# Surrogate-model predictions for materials that may not exist

We ran ML-r2SCAN+rVV10 on the Pd₂Si(0001) (Fe2P type)–Sb(0001) interface (remark: this method failed a lab check) and found that its reversible work per unit area to separate the interface into two free surfaces is 1.24 J m⁻².
When Sr₇ZrSbAs₈Pd₇ [P-31m] is calculated with ML-r2SCAN+rVV10, the bulk modulus is 75 GPa.